Approximate values from a learned model for materials that may not exist (not simulated directly).

formula  space group  case  method  remark  result
ClCuGaI3  P2/c  -  ML-r²SCAN+rVV10  -  effective mass of electrons 0.70 m_e
amorphous Al0.6Hf0.4O0.68N0.68  -  -  ML-r²SCAN+rVV10  a learned potential made the glass  ΔE_f -2.41 eV/atom
intermetallic CaIr2Ga9  P6/mmm  -  ML-r²SCAN  -  ω_p 3.19 eV
Mn2S (manganese sulfide)  Pnma  (001)-oriented surface  ML-RPBE  -  RPBE adsorption energy of O -0.69 eV
AsBePSn  I2_12_12_1  hydrogen at an interstitial site (H_i), at the chemical potential limit most favorable to the defect  ML-r²SCAN with HSE06 band edges  further charges may be stable  midgap formation energy 1.82 eV
a-Si0.6Al0.4O1.8/Si interface  -  -  ML-r²SCAN with hybrid band edges  a learned potential made the glass; this method failed a lab check  conduction band offset (CBO, Si0.6Al0.4O1.8 relative to Si) 2.46 eV
B2O5Si  I4_1/amd  -  ML-r²SCAN  -  κ_L (avg., isotopically pure, 300 K, r2SCAN-BTE) 23.4 W/m-K
junction between In0.125Al0.6875Ga0.1875As0.875P0.125 and AlP0.1875As0.8125 on a (110) GaP substrate  -  -  ML-HSE06 with spin–orbit coupling  this method failed a lab check  conduction band offset ΔE_c (positive if lower in In0.125Al0.6875Ga0.1875As0.875P0.125) -0.07 eV
BaSnO3/PbTiO3 on La0.5Bi0.5Al0.5Sc0.5O3(001)  -  -  an ML model of a dielectric-dependent hybrid with spin–orbit coupling  this method failed a lab check  valence band offset ΔE_v (positive if lower in PbTiO3) -1.84 eV
NiP2S6Zn  P2/m  -  ML-r²SCAN+rVV10  -  shear modulus μ 23.0 GPa
CdMn2Cl6 (cadmium manganese chloride)  Ibam  -  ML-r²SCAN+U+rVV10  -  estimated band gap E_g 3.86 eV
amorphous B0.65Si0.35O0.67N0.67  -  -  ML-r²SCAN+rVV10  a learned potential made the glass  Young's modulus 94 GPa